Estimated by a model fitted to DFT

When Fddd TiSi$_{2}$ (001) on top of P6$_{3}$/mmc PdTe (0001) is calculated with estimated r2SCAN+rVV10, the work of separation W$_{sep}$ is 2.96 J/m².

We ran estimated r2SCAN+rVV10 on C2/m Hf$_{2}$Te (100) on top of P6$_{3}$/mmc Hf (10$\bar{1}$1) and found that its work of separation W$_{sep}$ is 2.73 J/m².